Output of a DFT surrogate for known or invented materials (not first-principles results).

monoclinic Mg₂VAsO₇ (C2/m) / ML-r²SCAN / zero point energy 79 meV/atom
BaMg2O4 (I41/a) / ML-r²SCAN / zero point energy 61.8 meV/atom
orthorhombic magnesium zinc zirconium oxide MgZnZrO₄ (Imma) / ML-r²SCAN / zero point energy 65.7 meV/atom
CuAlP2S6 (P21) / ML-r²SCAN+rVV10 / zero point energy 51.9 meV/atom
orthorhombic silver platinum oxide Ag₂PtO₂ (Immm) / ML-r²SCAN / zero point energy 42.9 meV/atom
rhombohedral cesium europium telluride CsEuTe₂ (R3̄m) / ML-r²SCAN+rVV10 / zero point energy 14.9 meV/atom
trigonal cesium silver sulfide CsAg₃S₂ (P3̄m1) / ML-r²SCAN+rVV10 / zero point energy 24.5 meV/atom
monoclinic Cs₁₆Ag₈I₃₅Br₅ (Cm) / ML-r²SCAN+rVV10 / zero point energy 12.8 meV/atom
trigonal potassium lead titanium oxide K₂Pb₂Ti₂O₇ (P3̄) / ML-r²SCAN / zero point energy 54.8 meV/atom
cubic tantalum beryllium niobium selenide Ta₃BeNb₃Se₅ (P4̄3m) / ML-r²SCAN / zero point energy 36.2 meV/atom
Rb6Na5Li4P2N3 (Pm) / ML-r²SCAN+rVV10 / zero point energy 37.1 meV/atom
tetragonal Zn₂GeSiP₄ (I4̄) / ML-r²SCAN / zero point energy 49.5 meV/atom
monoclinic SrV(PO₄)₂ (C2) / ML-r²SCAN+U / zero point energy 90 meV/atom
CuNbO3H (P2/c) / ML-r²SCAN / zero point energy 103 meV/atom
monoclinic CsAl₂CrP₂S₃O₇ (C2) / ML-r²SCAN / zero point energy 79 meV/atom
RhVF6 (R-3) / ML-r²SCAN+U / zero point energy 59.3 meV/atom
cubic SrY₃Ru₃O₈F₇ (F4̄3m) / ML-r²SCAN / zero point energy 60.5 meV/atom
hexagonal strontium metaantimonate (P6₃/mcm) / ML-r²SCAN / zero point energy 70.3 meV/atom
monoclinic rubidium cobalt selenide Rb₂Co₃Se₄ (C2) / ML-r²SCAN+rVV10 / zero point energy 24.6 meV/atom
orthorhombic Sr₄TaP₃F₂₈ (Pbca) / ML-r²SCAN / zero point energy 65.5 meV/atom
cubic scandium iridium platinum sulfide Sc₄Ir₅Pt₃S₁₀ (F4̄3m) / ML-r²SCAN / zero point energy 40.5 meV/atom
orthorhombic Cs₂FeTe₃F₁₁ (Cmc2₁) / ML-r²SCAN+rVV10 / zero point energy 39.6 meV/atom
tetragonal strontium zinc fluoride Sr₄ZnF₁₀ (I4/m) / ML-r²SCAN+U / zero point energy 41.1 meV/atom
rhombohedral yttrium molybdenum oxide Y₃MoO₆ (R3̄) / ML-r²SCAN+U / zero point energy 61.1 meV/atom
FrBiF6 (R-3) / ML-r²SCAN / zero point energy 41.7 meV/atom
tetragonal yttrium copper bismuth telluride Y₈CuBi₆Te₃ (I4/mmm) / ML-r²SCAN / zero point energy 19.4 meV/atom
orthorhombic francium calcium oxide Fr₂Ca₃O₄ (Ibam) / ML-r²SCAN / zero point energy 41.8 meV/atom
Mg2Ga2O5 (Pmma) / ML-r²SCAN / zero point energy 72.5 meV/atom
B2AsP (I-43m) / ML-r²SCAN / zero point energy 92 meV/atom
trigonal gadolinium bismuth titanium oxide GdBiTiO₆ (P3̄1c) / ML-r²SCAN / zero point energy 62.6 meV/atom
orthorhombic lanthanum nickel gold germanide LaNi₂AuGe (Cmcm) / ML-r²SCAN / zero point energy 24.7 meV/atom
Ba3Ge2P4 (C2/c) / ML-r²SCAN+rVV10 / zero point energy 31.3 meV/atom